# Values estimated by a neural network for possibly hypothetical materials (not simulated directly)

Q: What does ML-r2SCAN+rVV10 and r2SCAN give for Rb3Ag3P2 (R-3m, rhombohedral)?
A: The electron polaron binding is 18 meV.

Q: What does ML-r2SCAN give for Sr4Zr2Si5Ge5O28 (C2/m, monoclinic)?
A: The electron polaron binding is 179 meV.

Q: What does ML-r2SCAN give for BaTi2TeO8 (C2/m, monoclinic)?
A: The electron polaron binding is 281 meV.

Task: estimate the ML-r2SCAN result for LiHoO2 (P21/c).
Answer: electron polaron binding 144 meV

Task: estimate the ML-r2SCAN+rVV10 and r2SCAN result for C7H6N4Zn (C2/c, monoclinic).
Answer: electron polaron binding 87 meV

Q: What does ML-r2SCAN give for CsTc(O2)2NCl (P212121)?
A: The electron polaron binding is 271 meV.

Q: What does ML-r2SCAN give for CdIn2S4 (Fd-3m)?
A: The electron polaron binding is 21 meV.

Q: What does ML-r2SCAN give for Na8SnGe7O12 (R3, rhombohedral)?
A: The electron polaron binding is 120 meV.

Task: estimate the ML-r2SCAN result for GaCuTe3Se4O (Cm).
Answer: electron polaron binding 17 meV

Task: estimate the ML-r2SCAN result for SrF4 (I4cm, tetragonal).
Answer: electron polaron binding 285 meV

Task: estimate the ML-r2SCAN result for Ti3Te2S6O30 (P-1, triclinic).
Answer: electron polaron binding 385 meV

Task: estimate the ML-r2SCAN+rVV10 and r2SCAN result for Tl2Sn2Se3 (C2/c, monoclinic).
Answer: electron polaron binding 13 meV